{"compound": "1L-ZrNCl supported on CoSi2 (110)", "method": "ML-r²SCAN+rVV10 with HSE06 band edges", "remark": "this method failed a lab check", "barrier height Φ_Bn [eV]": 0.34}
{"compound": "Ru (0001)/PbWO4 (101) stack", "method": "ML-r²SCAN+rVV10 with HSE06 band edges", "barrier height Φ_Bn [eV]": 1.79}
{"compound": "42.9Al2O3–31.4SiO2–25.7HfO2 glass (mol%)", "method": "ML-r2SCAN", "remark": "a learned potential made the glass", "ε(0)": 9.0}
{"compound": "β-Ga2O3/β-(AlxGa1−x)2O3 (x = 0.75) heterojunction, strained to β-Al1.25Ga0.75O3 (−201)", "method": "an ML model of a dielectric-dependent hybrid with spin–orbit coupling", "remark": "this method failed a lab check", "conduction band discontinuity ΔE_c (positive if higher in β-Al1.5Ga0.5O3) [eV]": 1.32}
{"compound": "cubic CaO (100) on top of cubic Rb2TeCl6 (100)", "method": "ML-r²SCAN+rVV10 with HSE06 band edges", "valence band discontinuity ΔE_v (positive if higher in CaO) [eV]": 0.66}
{"compound": "TaMnIr2", "space_group": "I4/mmm", "system": "(001) surface", "method": "an ML model of the study of adsorption in HSE06 (starting from r²SCAN's structures)", "E_ads(Cl) from HSE06 [eV]": -1.92}
{"compound": "Sb (0001)/MgGa2O4 (001) stack", "method": "ML-r²SCAN+rVV10", "remark": "this method failed a lab check", "work of separation W_sep [J m-2]": 0.36}
{"compound": "ScSb on Ge(110)", "method": "ML-r2SCAN", "interfacial energy [J m-2]": 0.54}
{"compound": "O-terminated diamond (110) contacted by TiAl2", "method": "ML-r²SCAN with HSE06 band edges", "remark": "this method failed a lab check", "barrier height Φ_Bn [eV]": 3.11}
{"compound": "YSc2Hf3N6", "space_group": "#12", "method": "ML-r2SCAN", "estimated E_gap [eV]": 0.00}
{"compound": "LiMg4Os2H13", "space_group": "#194", "system": "Sc_Mg defect", "method": "ML-HSE06", "remark": "further charges may be stable", "(+1/0) CTL above the VBM [eV]": 3.89}
{"compound": "(411) La4RhSe3 surface", "space_group": "#217", "method": "ML-r2SCAN", "surface formation energy [J m-2]": 0.78}
{"compound": "(-111) Ca2FePdH6 surface", "space_group": "#2", "method": "ML-r2SCAN", "surface formation energy [J m-2]": 0.72}
{"compound": "TcO2 (technetium dioxide)", "space_group": "#8", "method": "ML-DD-r²SCANH with spin-orbit coupling", "estimated E_gap [eV]": 1.18}
{"compound": "CuYF5", "space_group": "#10", "method": "ML-r²SCAN+U, with HSE06's ε∞", "static dielectric constant κ": 7.2}
{"compound": "LaZn4Ga", "space_group": "#65", "method": "ML-r2SCAN", "elastic shear modulus [GPa]": 48.2}